At the ML-r2SCAN+rVV10 level, Cs3(OH)O in P21/c shows an estimated energy band gap of 2.26 eV.
At the ML-DFT-r2SCAN level, Ca2ZnF6 in P42/mnm shows a CBM effective mass of 0.61 m0.
At the ML-DFT-r2SCAN level, Ta2Nb8FePt in P-62m shows a ρ(300 K) of 52 micro-ohm cm.
At the ML-DFT-HSE06 level, Tm2S3 in Ia-3 shows an optical permittivity ε_opt of 5.15.
According to ML-r2SCAN+rVV10, melt-quenched amorphous Mg0.3Te0.34Se0.36 (remark: a learned potential made the glass) has a ρ of 4.62 g/cc.
According to ML-r2SCAN with HSE06's shift, melt-quenched amorphous silicon tantalum niobium oxynitride (Ta/(Si+Ta+Nb) = 0.17, Nb/(Si+Ta+Nb) = 0.14, N/(N+O) = 0.31) (remark: a learned potential made the glass; this method failed a lab check) has an estimated Tauc bandgap E_g of 3.60 eV.
According to ML-DFT-r2SCAN, Rh4Ni3Al2(0001) surface in P-3m1 has a surface formation energy of 2.10 J/m2.
At the ML-r2SCAN+rVV10 level, CuZn (110)/RuSi (110) (remark: this method failed a lab check) shows an ideal work of separation of 2.99 J/m2.
According to ML-r2SCAN+rVV10 with HSE06 band edges, the Ag (100)/SrTiO3 (110) contact (remark: this method failed a lab check) has an n-type Schottky barrier of 0.20 eV.
According to ML-r2SCAN+rVV10, cubic GeTe (100) on top of SrSi6N8 (100) (remark: this method failed a lab check) has an ideal work of separation of 1.18 J/m2.
According to ML-r2SCAN with HSE06's shift, amorphous Si54Mg31Zr15 oxide (remark: a learned potential made the glass; this method failed a lab check) has an estimated Tauc bandgap E_g of 5.81 eV.
According to ML-DFT-r2SCAN, LuZnPO in P4/nmm has a direction-averaged phonon thermal conductivity of the isotopically pure crystal at room temperature from the Boltzmann transport equation with r2SCAN of 6.7 W/mK.